Calculated results with some random noise added

crystal & symmetry & case & theory & binding energy E_b (isolated defects minus complex) for La_Hf′ + Ta_Hf′′ -> (La_Hf-Ta_Hf)′′′ [eV] \\
\hline
polar orthorhombic HfO2 & Pca21 & La_Hf-Ta_Hf & approximate HSE06 & 0.31 \\